Estimated by a model fitted to DFT

Task: estimate the ML-predicted r2SCAN+rVV10 result for Pt3Ge2(100)/bcc W(111).
Answer: work of separation per unit area 4.58 J m⁻²

Q: What does ML-predicted r2SCAN+rVV10 give for Re(0001)/BaTe3(101) (remark: this method failed a lab check: work of separation)?
A: The work of separation per unit area is 2.02 J m⁻².

Q: What does ML-predicted r2SCAN+rVV10 give for Ba2ZnN2(001)/MgSe2(100)?
A: The work of separation per unit area is 0.72 J m⁻².

Q: What does ML-predicted r2SCAN+rVV10 give for Pt(100)/IrO2(101)?
A: The work of separation per unit area is 2.71 J m⁻².